Learned estimates of DFT results for materials that may not exist

Mo<sub>3</sub>Sn/HfSiO<sub>4</sub>
functional: ML-r2SCAN meta-GGA
remark: a learned potential made the glass
work per unit area to separate the interface without relaxation: 0.5 J m⁻²

Ru<sub>3</sub>Al/ZrO<sub>2</sub>
functional: ML-r2SCAN meta-GGA
remark: a learned potential made the glass
work per unit area to separate the interface without relaxation: 2.3 J m⁻²

largely disordered HfNi/HfSiO<sub>4</sub>
functional: ML-r2SCAN meta-GGA
remark: a learned potential made the glass
work per unit area to separate the interface without relaxation: 3.2 J m⁻²

crystalline Zr<sub>3</sub>TaN<sub>4</sub>/HfO<sub>2</sub>, with 4.5 interfacial O atoms per nm²
functional: ML-r2SCAN meta-GGA
remark: a learned potential made the glass
work per unit area to separate the interface without relaxation: 5.0 J m⁻²

crystalline AuMo on amorphous ZrO2
functional: ML-r2SCAN meta-GGA
remark: a learned potential made the glass
work per unit area to separate the interface without relaxation: 2.0 J m⁻²

RuY/Al<sub>2</sub>O<sub>3</sub>, with 7 interfacial O atoms per nm²
functional: ML-r2SCAN meta-GGA
remark: a learned potential made the glass
work per unit area to separate the interface without relaxation: 2.8 J m⁻²

crystalline AlCr/HfSiO<sub>4</sub>
functional: ML-r2SCAN meta-GGA
remark: a learned potential made the glass
work per unit area to separate the interface without relaxation: 1.5 J m⁻²

ScLa on amorphous Al2O3
functional: ML-r2SCAN meta-GGA
remark: a learned potential made the glass
work per unit area to separate the interface without relaxation: 3.6 J m⁻²

crystalline MgScN2 on amorphous HfO2
functional: ML-r2SCAN meta-GGA
remark: a learned potential made the glass
work per unit area to separate the interface without relaxation: 3.1 J m⁻²

HfMn/ZrO<sub>2</sub>, with 7 interfacial O atoms per nm²
functional: ML-r2SCAN meta-GGA
remark: a learned potential made the glass
work per unit area to separate the interface without relaxation: 3.7 J m⁻²

crystalline Ti<sub>3</sub>Ir/HfSiO<sub>4</sub>, with 2 interfacial O atoms per nm²
functional: ML-r2SCAN meta-GGA
remark: a learned potential made the glass
work per unit area to separate the interface without relaxation: 3.1 J m⁻²

crystalline Zr3MoC4 on amorphous ZrO2 with 7 O/nm² between them
functional: ML-r2SCAN meta-GGA
remark: a learned potential made the glass
work per unit area to separate the interface without relaxation: 3.0 J m⁻²